Approximate values from a learned model for possibly hypothetical materials.

Q: What does ML-r2SCAN+rVV10 give for the (101) face of monoclinic Li2PdCl4 (lithium palladium chloride) (C2/m)?
A: The E_vac − E_VBM is 6.59 eV.

Q: What does ML-r2SCAN+U+rVV10 give for the (010) face of monoclinic MgV2ZnO7 (magnesium vanadium zinc oxide) (Pm)?
A: The E_vac − E_VBM is 7.76 eV.

Q: What does ML-r2SCAN+rVV10 give for the (100) surface of SeO2 (C2)?
A: The E_vac − E_VBM is 7.54 eV.

Task: estimate the ML-r2SCAN+rVV10 result for tetragonal Ag2SiP2 (101) (I-42d).
Answer: E_vac − E_VBM 5.09 eV

Task: estimate the ML-r²SCAN result for the (10-1) surface of Cu3Nb2O8 (P-1).
Answer: E_vac − E_VBM 6.58 eV

Task: estimate the ML-r2SCAN+rVV10 result for the (010) face of monoclinic Ti5Zn2Cd3N10 (titanium zinc cadmium nitride) (Cm).
Answer: E_vac − E_VBM 4.55 eV

Q: What does ML-r2SCAN+rVV10 give for monoclinic CaGeSiO5 (100) (C2/c)?
A: The E_vac − E_VBM is 7.04 eV.

Task: estimate the ML-r²SCAN result for the (021) face of orthorhombic Sr3SnSe4 (strontium tin selenide) (Cmmm).
Answer: E_vac − E_VBM 4.42 eV

Task: estimate the ML-r²SCAN result for the (1-10) face of triclinic Li11Ti5O16 (lithium titanium oxide) (P-1).
Answer: E_vac − E_VBM 5.80 eV

Task: estimate the ML-r²SCAN result for triclinic K3La4N2Cl3O15 (120) (P-1).
Answer: E_vac − E_VBM 5.54 eV

Task: estimate the ML-r2SCAN+rVV10 result for triclinic Sn2GeRuS4 (021) (P1).
Answer: E_vac − E_VBM 5.10 eV

Q: What does ML-r2SCAN+rVV10 give for the (001) face of monoclinic BaAl4O7 (barium aluminum oxide) (C2/c)?
A: The E_vac − E_VBM is 5.77 eV.

Q: What does ML-r2SCAN+rVV10 give for monoclinic Na2BiSbSe4 (10-1) (P21/m)?
A: The E_vac − E_VBM is 4.73 eV.

Task: estimate the ML-r²SCAN result for orthorhombic CaAs2O6 (010) (Pbcn).
Answer: E_vac − E_VBM 7.98 eV

Q: What does ML-r²SCAN give for the (101) surface of PbSi9O20 (I-4)?
A: The E_vac − E_VBM is 7.34 eV.

Task: estimate the ML-r²SCAN result for the (010) surface of Li2BeSe2 (Ibam).
Answer: E_vac − E_VBM 5.33 eV

Task: estimate the ML-r2SCAN+rVV10 result for triclinic OH4W3C6·OH3 (001) (P-1).
Answer: E_vac − E_VBM 3.84 eV

Q: What does ML-r²SCAN give for the (20-1) face of monoclinic Hg2ZnS3 (mercury zinc sulfide) (P21)?
A: The E_vac − E_VBM is 5.93 eV.

Task: estimate the ML-r²SCAN result for the (101) face of tetragonal Be11CrO12 (beryllium chromium oxide) (P42/mmc).
Answer: E_vac − E_VBM 3.60 eV

Q: What does ML-r²SCAN give for the (010) face of orthorhombic NaAs (sodium arsenide) (P212121)?
A: The E_vac − E_VBM is 2.97 eV.

Task: estimate the ML-r²SCAN result for orthorhombic Pd2C2O5 (100) (Pmma).
Answer: E_vac − E_VBM 5.96 eV

Task: estimate the ML-r²SCAN result for the (010) face of orthorhombic Sc2Te3 (scandium telluride) (Pnma).
Answer: E_vac − E_VBM 5.21 eV

Q: What does ML-r²SCAN give for orthorhombic Hf2SbS2N3 (111) (Cmcm)?
A: The E_vac − E_VBM is 5.64 eV.

Q: What does ML-r2SCAN+rVV10 give for orthorhombic BiOBr (101) (P212121)?
A: The E_vac − E_VBM is 6.70 eV.